Predictions of a model fitted to DFT for known or invented materials:

Q: What does ML-r2SCAN, without spin-orbit coupling, over all directions give for ordered Cs₀.₂₅Rb₀.₇₅C [P6̄2m, No. 189]?
A: The electron effective mass is 0.89 electron masses.